Output of a DFT surrogate for materials that may not exist (not calculations):

Be2CuBSe4 (I-42m) by ML-r2SCAN+rVV10 shifted to the HSE06 gap → index of refraction n for 589 nm light 2.68
Rb2Li2HgH12Os (Cm) by ML-r2SCAN shifted to the HSE06 gap → index of refraction n for 589 nm light 1.86